Estimates, from a fitted model

# ML-estimated bandgap [electronvolts]; ML-estimated room-temperature thermal conductivity [W/(m K)]
Lu₂Ni₂O₅ 2.83 4.10
NaSc₀.₂₅Ho₀.₇₅Te₂O₆ 3.85 1.13
ordered Zn₀.₁₂₅Hg₀.₈₇₅O 2.15 1.70
Sr2Sn3O8 3.79 4.54
CaTa₂FeO₇ 2.25 2.13
Ba0.38Sr1.62ZnWO6 3.63 2.22
CdTiN2 1.95 7.9
BSn 0.92 38.7
Ti₀.₉₈Ag₀.₀₂S₂ 0.72 5.1
WS₁.₂₄Se₀.₇₆ 1.90 49.5
RbYHgSe₃ 2.44 0.72
Cu₂CdSn₀.₈₈Ge₀.₁₂S₄ 1.45 2.90
Ge2TeSe0.25O0.75 0.91 0.95
TbCd₄B₃O₁₀ 3.71 2.18
Sr₃Ge₂Bi₆O₁₆ 3.10 0.96
CeIn₃I₁₂ 2.33 0.440
Li0.1Zn0.9Ge1.43Ga0.57N3 3.19 14.9
Li₄VO₅ 3.53 4.12
Ag₂HgGe₀.₂Sn₀.₈S₄ 1.47 0.54
Ti₀.₈NF₀.₂ 1.67 6.8
Cd₃Ge₀.₂P₁.₈ 0.79 1.84
RbPb₂I₅ 2.47 0.334
Rb₂PdN₂ 1.26 2.24
GdCd₄Fe₃O₁₀ 2.14 3.15